Surrogate-model predictions

ML-predicted hybrid DFT (HSE06) predicts that a complex of an antimony atom occupying a zinc lattice site and a copper interstitial defect in wurtzite ZnO has a pair binding energy for Sb_Zn³⁺ + Cu_i⁺ → (Sb_Zn-Cu_i)⁴⁺ (positive means attraction) of -1.4 eV.
ML-estimated hybrid DFT (HSE06) gives Br on N's site next to P on Si's site in β-Si3N4 in P63/m a pair binding energy for EF at the VBM (positive means attraction) of -1.37 eV.
estimated hybrid DFT (HSE06) predicts that a complex of a phosphorus atom occupying a gallium lattice site and a lithium interstitial defect in wurtzite GaN in P63mc has a pair binding energy for EF at midgap (positive means attraction) of -0.9 eV.
ML-estimated hybrid DFT (HSE06) predicts that Zr on In's site next to a vacancy of O in InGaZnO4 in P2/m (an ordered alloy) has a pair binding energy for EF at midgap (positive means attraction) of -0.55 eV.
ML-predicted hybrid DFT (HSE06) predicts that a complex of a hafnium atom occupying a scandium lattice site and the scandium self-interstitial in cubic Sc2O3 has a pair binding energy for neutral defects (positive means attraction) of 1.33 eV.
surrogate hybrid DFT (HSE06) gives a complex of a sulfur atom occupying an oxygen lattice site and a vanadium interstitial defect in bixbyite In2O3 in Ia-3 a pair binding energy for EF at the CBM (positive means attraction) of 0.22 eV.
ML-estimated hybrid DFT (HSE06) gives a complex of a lanthanum atom occupying a gallium lattice site and a silicon atom occupying a phosphorus lattice site in zinc-blende GaP a pair binding energy for La_Ga⁰ + Si_P⁻ + 2 h⁺ → (La_Ga-Si_P)⁺ (positive means attraction) of 0.2 eV.
ML-predicted hybrid DFT (HSE06) gives a complex of an aluminum atom occupying a hafnium lattice site and a beryllium interstitial defect in HfZrO4 in Pc (long-range-ordered alloy) a pair binding energy for Al_Hf⁻ + Be_i⁰ → (Al_Hf-Be_i)⁻ (positive means attraction) of 0.59 eV.
ML-estimated hybrid DFT (HSE06) gives I on O's site next to Sb on Si's site in α-quartz SiO2 in P3221 a pair binding energy for I_O⁺ + Sb_Si⁻ → (I_O-Sb_Si)⁰ (positive means attraction) of 2.52 eV.
surrogate hybrid DFT (HSE06) predicts that a complex of a phosphorus atom occupying a sulfur lattice site and a vacant zinc site in sphalerite (ZnS) has a pair binding energy for P_S⁻ + Va_Zn⁰ → (P_S-Va_Zn)⁻ (positive means attraction) of 1.26 eV.
surrogate hybrid DFT (HSE06) gives a complex of an indium atom occupying a hafnium lattice site and a molybdenum atom occupying a hafnium lattice site in monoclinic HfO2 a pair binding energy for In_Hf⁻ + Mo_Hf⁻ → (In_Hf-Mo_Hf)²⁻ (positive means attraction) of -0.17 eV.
ML-predicted hybrid DFT (HSE06) predicts that Ge on Ga's site next to a vacancy of As in zinc-blende GaAs in F-43m has a pair binding energy for Ge_Ga⁺ + Va_As⁻ + e⁻ → (Ge_Ga-Va_As)⁻ (positive means attraction) of 0.97 eV.
ML-hybrid DFT (HSE06) gives a complex of a germanium atom occupying a molybdenum lattice site and a potassium interstitial defect in 2H-MoS2 a pair binding energy for neutral defects (positive means attraction) of 1.73 eV.
ML-predicted hybrid DFT (HSE06) gives a complex of a platinum substitutional and a fluorine interstitial defect in cubic diamond (C) a pair binding energy for neutral defects (positive means attraction) of 3.76 eV.
ML-predicted hybrid DFT (HSE06) predicts that a complex of a zirconium atom occupying a tin lattice site and a vacant tin site in rutile SnO2 has a pair binding energy for Zr_Sn⁰ + Va_Sn⁴⁻ → (Zr_Sn-Va_Sn)⁴⁻ (positive means attraction) of 0.97 eV.
ML-predicted hybrid DFT (HSE06) gives a complex of an antimony atom occupying a silicon lattice site and the germanium self-interstitial in zinc-blende SiGe (long-range-ordered alloy) a pair binding energy for EF at the CBM (positive means attraction) of 0.12 eV.
ML-hybrid DFT (HSE06) predicts that a complex of a lithium atom occupying a tungsten lattice site and a molybdenum atom occupying a tungsten lattice site in 2H-WSe2 has a pair binding energy for Li_W⁴⁻ + Mo_W⁰ → (Li_W-Mo_W)⁴⁻ (positive means attraction) of -0.13 eV.
ML-hybrid DFT (HSE06) predicts that F on As's site next to S on As's site in cubic BAs in F-43m has a pair binding energy for EF at the VBM (positive means attraction) of -0.33 eV.
ML-predicted hybrid DFT (HSE06) gives a complex of a hafnium atom occupying an aluminum lattice site and a carbon interstitial defect in wurtzite AlN a pair binding energy for Hf_Al⁺ + C_i⁻ → (Hf_Al-C_i)⁰ (positive means attraction) of 1.67 eV.
surrogate hybrid DFT (HSE06) gives a complex of a magnesium atom occupying an aluminum lattice site and a carbon interstitial defect in θ-Al2O3 a pair binding energy for neutral defects (positive means attraction) of 3.5 eV.
ML-hybrid DFT (HSE06) predicts that a vacancy of Mg next to a vacancy of Mg in MgO in Fm-3m has a pair binding energy for Va_Mg²⁻ + Va_Mg⁻ → (Va_Mg-Va_Mg)³⁻ (positive means attraction) of -0.13 eV.
estimated hybrid DFT (HSE06) gives a complex of a lutetium atom occupying a boron lattice site and a silicon atom occupying a boron lattice site in BN in F-43m a pair binding energy for EF at the VBM (positive means attraction) of -0.43 eV.
ML-predicted hybrid DFT (HSE06) predicts that a complex of a selenium substitutional and a fluorine interstitial defect in diamond cubic Si has a pair binding energy for Se_Si⁰ + F_i⁺ → (Se_Si-F_i)⁺ (positive means attraction) of 1.49 eV.
ML-estimated hybrid DFT (HSE06) gives Ti on Ga's site next to Ti on Ga's site in beta-Ga2O3 in C2/m a pair binding energy for Ti_Ga⁺ + Ti_Ga⁺ → (Ti_Ga-Ti_Ga)²⁺ (positive means attraction) of -0.31 eV.